Machine-learning estimates for possibly hypothetical materials (not first-principles results).

- RbTl3Fe3RhF16 (space group P4mm), (102) surface, from the bulk band edges: ML-HSE06 ionisation energy 7.37 eV
- Ca5CrN5(112) surface (space group C2/m), from the bulk band edges: ML-r²SCAN ionisation energy 2.72 eV
- CaBeBCN(113) surface (space group Fmmm), from the bulk band edges: ML-r²SCAN ionisation energy 3.70 eV
- Ba2RaZn6P6(110) surface (space group Fmm2), from the bulk band edges: ML-HSE06 ionisation energy 3.83 eV